amorphous Zn58Sn42 oxide by ML-r2SCAN (remark: a learned potential made the glass) => total dielectric constant (electronic + ionic) 15
amorphous Zn66Sn19In15 oxide by ML-r2SCAN (remark: a learned potential made the glass) => total dielectric constant (electronic + ionic) 14
amorphous Al$_{2}$O$_{3}$-MgO (31.9 mol% MgO, balance Al$_{2}$O$_{3}$) by ML-r2SCAN (remark: a learned potential made the glass) => total dielectric constant (electronic + ionic) 9
amorphous Ta$_{2}$O$_{5}$-TeO$_{2}$-SiO$_{2}$ (32.5 mol% Ta$_{2}$O$_{5}$ and 18.5 mol% SiO$_{2}$, balance TeO$_{2}$) by ML-r2SCAN (remark: a learned potential made the glass) => total dielectric constant (electronic + ionic) 17
amorphous Si$_{0.9}$Ti$_{0.1}$O$_{0.84}$N$_{0.77}$ by ML-r2SCAN (remark: a learned potential made the glass) => total dielectric constant (electronic + ionic) 7.3
amorphous WO$_{3}$-Al$_{2}$O$_{3}$-SiO$_{2}$-TiO$_{2}$ (19.3 mol% SiO$_{2}$, 13.6 mol% Al$_{2}$O$_{3}$ and 8 mol% TiO$_{2}$, balance WO$_{3}$) by ML-r2SCAN (remark: a learned potential made the glass) => total dielectric constant (electronic + ionic) 7.5
amorphous Al$_{2}$O$_{3}$/MgO-doped SiO$_{2}$ (14.3 mol% Al$_{2}$O$_{3}$ and 9.1 mol% MgO) by ML-r2SCAN (remark: a learned potential made the glass) => total dielectric constant (electronic + ionic) 5.0
amorphous B$_{2}$O$_{3}$/Li$_{2}$O-doped SiO$_{2}$ (12.5 mol% B$_{2}$O$_{3}$ and 6.5 mol% Li$_{2}$O) by ML-r2SCAN (remark: a learned potential made the glass) => total dielectric constant (electronic + ionic) 4.2
amorphous HfO$_{2}$-Ta$_{2}$O$_{5}$-BaO (21.2 mol% Ta$_{2}$O$_{5}$ and 15.8 mol% BaO, balance HfO$_{2}$) by ML-r2SCAN (remark: a learned potential made the glass) => total dielectric constant (electronic + ionic) 18
amorphous La$_{2}$O$_{3}$-Ta$_{2}$O$_{5}$-HfO$_{2}$ (26.2 mol% Ta$_{2}$O$_{5}$ and 13.1 mol% HfO$_{2}$, balance La$_{2}$O$_{3}$) by ML-r2SCAN (remark: a learned potential made the glass) => total dielectric constant (electronic + ionic) 23
amorphous Ge$_{49}$S$_{32}$Te$_{19}$ by ML-r2SCAN (remark: a learned potential made the glass) => total dielectric constant (electronic + ionic) 23
amorphous Ta$_{2}$O$_{5}$-HfO$_{2}$-BaO (33.3 mol% Ta$_{2}$O$_{5}$ and 12 mol% BaO, balance HfO$_{2}$) by ML-r2SCAN (remark: a learned potential made the glass) => total dielectric constant (electronic + ionic) 18